Rough figures, taken from calculations and perturbed at random.

[approximate r²SCAN with HSE06 band edges] The φBp for Mg on ZnO(10-10) (remark: this method failed its lab check) is 2.39 eV.
In the case of crystalline TaC in contact with Al2O3, with 4.5 interfacial O atoms per nm² (remark: a learned potential made the glass; doubtful), the φBp from approximate r²SCAN with HSE06 band edges is 2.87 eV.
We report the approximate r²SCAN with hybrid band edges valence band offset (barrier for holes) for 4H-SiC covered by Si0.9Ti0.1O1.22N0.52 (remark: a learned potential made the glass) as 2.1 eV.
At the approximate r²SCAN with HSE06 band edges level, the φBp for the ZrIr2–α-Ga2O3 (11-20) interface (remark: this method failed its lab check) is 3.89 eV.
For the φBp of B (10-11) (R-3m) with a FeNi3 (111) (Pm-3m) overlayer (remark: this method failed a lab check: a barrier's change between two metals on one substrate), approximate r²SCAN+rVV10 with HSE06 band edges yields 0.05 eV.
The approximate r²SCAN with hybrid band edges result for the valence band offset (barrier for holes) of 4H-SiC covered by Sm0.9Zr0.1O1.55 (remark: a learned potential made the glass; 4f levels left out) is about 2.7 eV.
Result for Y2S3 (10-1) (P2_1/m) with a HfIr3 (100) (Pm-3m) overlayer (remark: this method failed a lab check: a barrier's change between two metals on one substrate), approximate r²SCAN+rVV10 with HSE06 band edges level, φBp: about 2.36 eV.
For the ErPt2–InGaP2 (001) interface (remark: this method failed its lab check; 4f levels left out), the approximate r²SCAN with HSE06 band edges φBp is 1.0 eV.
Within the approximate r²SCAN with HSE06 band edges approximation, the φBp for ScSi on Ga2AsSb(110) (remark: this method failed a lab check: a barrier's change between two contacts on one III–V crystal; this method failed a lab check: a barrier's change between two nitrides or other such compounds on Si or Ge) takes the value 0.13 eV.
According to approximate r²SCAN with HSE06 band edges, the φBp for the Cr3Ge–Cd2SeTe (001) interface (remark: this method failed its lab check) equals 1.35 eV.
For reference, the approximate r²SCAN with HSE06 band edges φBp for the YB12–CdZnTe2 (110) interface (remark: this method failed its lab check) is 1.54 eV.
We report the approximate r²SCAN+rVV10 with HSE06 band edges φBp for ZnSiO3 (010) (C2/c) with a NbN (10-10) (P-6m2) overlayer (remark: this method failed a lab check: a barrier's change between two metals on one substrate) as about 3.2 eV.
In the case of TaNi2Ga on AlGaN2(000-1) (remark: this method failed its lab check), the φBp from approximate r²SCAN with HSE06 band edges is 2.20 eV.
